Calculated results with some random noise added

Task: estimate the approximate HSE06 result for aluminum replacing a germanium atom paired with phosphorus on the germanium site in diamond-cubic Ge [Fd-3m].
Answer: neutral complex dissociation energy 1.65 eV

Q: What does approximate HSE06 give for the nearest-neighbour configuration of the Si-on-Hf substitution and Al substituting for Si in hafnon, HfSiO4 (remark: Al_Si–Si_Hf can rearrange into a lower defect)?
A: The binding energy associated with Al_Si(-1) + Si_Hf(-2) → Al_Si–Si_Hf(-3) is -0.39 eV.

Q: What does approximate HSE06 give for the Ti_Hf substitutional defect as a nearest neighbour of a vacancy left by a missing Hf atom in polar orthorhombic HfO2 (remark: Ti_Hf–v_Hf can rearrange into a lower defect; v_Hf can rearrange into a lower defect)?
A: The pair binding energy (Ti_Hf(0) + v_Hf(-2) → Ti_Hf–v_Hf(-2)) is 0.45 eV.

Q: What does approximate HSE06 give for the nearest-neighbour pair of a single N interstitial and substitutional Ge on the Ga site in wurtzite GaN?
A: The binding energy, neutral complex from neutral partners is 1.88 eV.

Task: estimate the approximate HSE06 result for the Sn_Ge-V_Si complex in SiGe, ordered as zinc blende (the real alloy is random) (remark: Sn_Ge(0) can rearrange into a lower defect).
Answer: binding energy (positive if they attract) (Sn_Ge(0) + v_Si(0) → Sn_Ge–v_Si(0)) 0.61 eV

Task: estimate the approximate HSE06 result for one F atom in place of a host O atom and a single B atom replacing Mg on neighbouring sites in MgO [Fm-3m] (remark: B_Mg–F_O can rearrange into a lower defect).
Answer: binding energy (positive if they attract) (Fermi level at mid-gap) 0.3 eV

Q: What does approximate HSE06 give for substitutional nitrogen on the oxygen sublattice next to a vacancy on the oxygen site in α-Al2O3 [R-3c]?
A: The binding energy (positive if they attract) (N_O(0) + v_O(+2) → N_O–v_O(+2)) is 0.62 eV.

Task: estimate the approximate HSE06 result for a complex of substitutional boron on the silicon sublattice and a Ge_Si substitution in 4H-SiC.
Answer: binding energy (positive if they attract) (B_Si(-1) + Ge_Si(0) → B_Si–Ge_Si(-1)) -0.21 eV

Q: What does approximate HSE06 give for a complex of the As vacancy and a H interstitial in zinc-blende AlAs?
A: The pair binding energy (v_As(+1) + H_i(-1) → v_As–H_i(0)) is 2.61 eV.

Q: What does approximate HSE06 give for a complex of B replacing a Si atom and P replacing a Si atom in sinoite (Si2N2O)?
A: The E_B (neutral) is 5.19 eV.

Task: estimate the approximate HSE06 result for the V_Zn-H_i complex in cubic ZnS.
Answer: binding energy (positive if they attract) (v_Zn(-2) + H_i(+1) → v_Zn–H_i(-1)) 2.34 eV

Task: estimate the approximate HSE06 result for one H atom in an interstitial position paired with As on the Si sublattice at nearest-neighbour distance in quartz (SiO2) [P3221].
Answer: energy released by the reaction As_Si(-1) + H_i(-1) → As_Si–H_i(-2) -0.24 eV

Task: estimate the approximate HSE06 result for substitutional sulfur on the oxygen sublattice next to a gallium vacancy in β-Ga2O3 [C2/m] (remark: S_O–v_Ga can rearrange into a lower defect; v_Ga can rearrange into a lower defect).
Answer: binding energy (attraction positive) for S_O(0) + v_Ga(0) → S_O–v_Ga(0) 3.88 eV

Q: What does approximate HSE06 give for O on N's site next to Si on B's site in h-BN [P63/mmc]?
A: The pair binding energy at total charge +1 is 0.64 eV.

Q: What does approximate HSE06 give for a nearest-neighbor pair of a Fe atom at an interstitial site and Ge on the Si site in silicon?
A: The binding energy associated with Ge_Si(0) + Fe_i(0) → Ge_Si–Fe_i(0) is 0.26 eV.

Q: What does approximate HSE06 give for Y substituting for Zr as a nearest neighbour of a single Ta atom replacing Zr in monoclinic ZrO2 [P21/c] (remark: the host may rearrange around Y_Zr(+1))?
A: The binding energy evaluated at the host's own trapped hole's level is -0.13 eV.

Task: estimate the approximate HSE06 result for the Sr_Hf-H_i pair in HfZrO4 [Pc] (an ordered alloy) (remark: the host may rearrange around Sr_Hf–H_i(+2); the host may rearrange around Sr_Hf(+2)).
Answer: binding energy (positive if they attract) (Fermi level at the host's own trapped hole's level) 0.19 eV

Task: estimate the approximate HSE06 result for N on O's site next to interstitial H in quartz-type GeO2.
Answer: energy lowering upon pairing, N_O(0) + H_i(+1) → N_O–H_i(+1) 0.81 eV

Task: estimate the approximate HSE06 result for a complex of a single O vacancy and a single Ti vacancy at nearest-neighbour separation in rutile TiO2 (remark: sensitive to the host's soft mode).
Answer: binding energy (positive if they attract) (Fermi level at mid-gap) 0.59 eV

Q: What does approximate HSE06 give for a C atom occupying a Si site next to a P_Si substitution in beta-Si3N4?
A: The binding energy (positive if they attract) (between neutral defects) is 2.04 eV.

Q: What does approximate HSE06 give for the Y_La-Y_La pair in hexagonal La2O3?
A: The binding energy for Y_La(0) + Y_La(0) → Y_La–Y_La(0) is 0.14 eV.

Q: What does approximate HSE06 give for one H atom in an interstitial position adjacent to a single O vacancy in tetragonal SrTiO3 [I4/mcm] (remark: sensitive to the host's soft mode; the perfect host can distort, which the reference lacks; the atom fills the vacancy)?
A: The binding energy (positive if they attract) (between neutral defects) is 2.58 eV.

Task: estimate the approximate HSE06 result for a Sn_Ga substitution next to an arsenic vacancy in zinc-blende GaAs [F-43m] (remark: Sn_Ga–v_As(-1) can rearrange into a lower defect; Sn_Ga–v_As can rearrange into a lower defect; v_As can rearrange into a lower defect).
Answer: energy gain upon Sn_Ga(+1) + v_As(-1) + e⁻ → Sn_Ga–v_As(-1) 1.09 eV

Q: What does approximate HSE06 give for titanium at an indium site paired with a vacant oxygen site in bixbyite In2O3?
A: The pair binding energy (Ti_In(+1) + v_O(+2) → Ti_In–v_O(+3)) is -0.33 eV.

Task: estimate the approximate HSE06 result for the nearest-neighbour pair of the Cl-on-S substitution and one P atom in place of a host S atom in 2H-MoS2.
Answer: binding energy (attraction positive) for Cl_S(0) + P_S(-1) → Cl_S–P_S(-1) -0.06 eV

Q: What does approximate HSE06 give for the Mg_Zn-V_Ga complex in InGaZnO4 [P2/m] (an ordered alloy) (remark: the host may rearrange around Mg_Zn–v_Ga(0); the host may rearrange around v_Ga(0); v_Ga can rearrange into a lower defect)?
A: The binding energy for all-neutral constituents is 0.14 eV.

Task: estimate the approximate HSE06 result for the Ga_Al-Ti_Al pair in wurtzite AlN.
Answer: binding energy (positive if they attract) (Ga_Al(0) + Ti_Al(0) → Ga_Al–Ti_Al(0)) -0.24 eV

Q: What does approximate HSE06 give for a complex of the Ca vacancy and an extra, interstitial F atom in CaF2 [Fm-3m] (remark: the host may rearrange around v_Ca(0))?
A: The stabilization energy of the pair in v_Ca(0) + F_i(0) → v_Ca–F_i(0) is 0.92 eV.